Surrogate-model predictions

Q: What does surrogate r2SCAN+rVV10 give for a film of lanthanum(0001) (P6_3/mmc) on Pd5B2(100) (C2/c)?
A: The ideal work of separation (W_sep) is 3.4 J m⁻².

Q: What does surrogate r2SCAN+rVV10 give for a film of dicobalt boride (101) (I4/mcm) on titanium aluminide (101) (P4/mmm)?
A: The ideal work of separation (W_sep) is 4.8 J m⁻².

Task: estimate the surrogate r2SCAN+rVV10 result for P4/mmm MnAl(001) on Fm-3m Na2Te(111) (remark: this method failed a lab check: work of separation).
Answer: ideal work of separation (W_sep) 0.6 J m⁻²

Q: What does surrogate r2SCAN+rVV10 give for a film of Ta4N5(001) (I4/m) on ZnO2H2(001) (P2_12_12_1) (remark: this method failed a lab check: work of separation)?
A: The ideal work of separation (W_sep) is 1.8 J m⁻².

Task: estimate the surrogate r2SCAN+rVV10 result for a film of lanthanum monosulfide (100) (Fm-3m) on calcium monophosphide (10-10) (P-62m) (remark: this method failed a lab check: work of separation).
Answer: ideal work of separation (W_sep) 1.1 J m⁻²

Task: estimate the surrogate r2SCAN+rVV10 result for the rock salt-type strontium oxide (110)–cadmium(0001) interface (remark: this method failed a lab check: a work of adhesion's change between two substrates).
Answer: separation work 1.1 J m⁻²

Task: estimate the surrogate r2SCAN+rVV10 result for a film of silver phosphate (100) (P-43n) on tin(IV) fluoride (001) (I4/mmm).
Answer: ideal work of separation (W_sep) 0.4 J m⁻²

Task: estimate the surrogate r2SCAN+rVV10 result for a film of palladium(111) (Fm-3m) on molybdenum ditelluride (0001) (P6_3/mmc) (remark: this method failed a lab check: work of separation).
Answer: ideal work of separation (W_sep) 1.6 J m⁻²

Task: estimate the surrogate r2SCAN+rVV10 result for Pm-3m AuZn(111) on F-43m CdSe(110) (remark: this method failed a lab check: work of separation).
Answer: ideal work of separation (W_sep) 0.9 J m⁻²

Task: estimate the surrogate r2SCAN+rVV10 result for a film of terbium arsenide (100) (Fm-3m) on ruthenium(0001) (P6_3/mmc).
Answer: ideal work of separation (W_sep) 2.8 J m⁻²

Task: estimate the surrogate r2SCAN+rVV10 result for a film of Sr3BiN(110) (Pm-3m) on barium zirconate (100) (Pm-3m).
Answer: ideal work of separation (W_sep) 1.6 J m⁻²

Q: What does surrogate r2SCAN+rVV10 give for I41md NbP(101) on P-3m1 Hf2N2S(0001) (remark: this method failed a lab check: work of separation)?
A: The ideal work of separation (W_sep) is 1.6 J m⁻².